Surrogate-model predictions for known or invented materials (not simulated directly).

We ran ML-r²SCAN+rVV10 on C14Li17N3O4S in P-1 and found that its hole eff. mass is 3.2 m0.

We ran ML-r²SCAN, averaged at 300 K, over all directions on Sr2PbTiO6 in P63/mmc and found that its average effective mass of holes is 1.9 m0.

We ran ML-r2SCAN on Sc3Fe2Bi5F30 in R-3m and found that its hole eff. mass is 3.2 m0.

We ran ML-r²SCAN+rVV10 on Ge6H7PO3 in P21/m and found that its hole eff. mass is 1.3 m0.

We ran ML-r²SCAN+U on Ca4CuMn2O9 in P-62m and found that its hole eff. mass is 7 m0.

When Mn2F7 in P-1 is calculated with ML-r²SCAN+U, the hole eff. mass is 5 m0.

When Cs7Na2PrOs3F24 in P21 is calculated with ML-r2SCAN, the hole eff. mass is 48 m0.

We ran ML-r2SCAN on Ba2Sc3AlGeO9 in P-1 and found that its hole eff. mass is 4 m0.

When KBiMgBr6 in P312 is calculated with ML-r²SCAN+rVV10, the hole eff. mass is 7 m0.

When Ba2CaGa2As4 in P-1 is calculated with ML-r²SCAN+rVV10, the hole eff. mass is 0.5 m0.

We ran ML-r2SCAN on CsAsBrF3 in P-1 and found that its hole eff. mass is 9 m0.

When InLiTlF5 in C2/c is calculated with ML-r2SCAN, the hole eff. mass is 4 m0.

When monoclinic HoP5O14 in C2/c is calculated with ML-r2SCAN, the hole eff. mass is 11 m0.

We ran ML-r²SCAN+U+rVV10 on Ti3PoCl7 in P3m1 and found that its hole eff. mass is 5 m0.

We ran ML-r²SCAN+rVV10 on C21H30AuF6Sb in R3 and found that its hole eff. mass is 8 m0.

When NaLi2As in Fm-3m is calculated with ML-r²SCAN+rVV10, the hole eff. mass is 0.5 m0.